| Formula | Functional | Free energy of segregation to grain boundaries [eV] |
|---|---|---|
| solid solution of yttrium in aluminum at a temperature of 700 K | ML-r2SCAN meta-GGA | -0.92 |